Estimates, from a fitted model

Columns: ML-estimated volume per atom [Å³]; ML-estimated bulk modulus [GPa]; ML-estimated characteristic Debye temperature [K]
PrNaGeO4: 14.03 90 403
strontium iron nitride SrFe2N2: 13.72 109 410
CsCuF9Nb3: 14.68 59 301
Na8SeN2: 20.9 29.6 325
Pb3Zn3Se9NO4: 23.8 31.4 176
P-1 VFeLiHO5: 10.60 69 474
SrCoSF: 16.79 71 319
CuKGeSe3: 26.0 25.5 192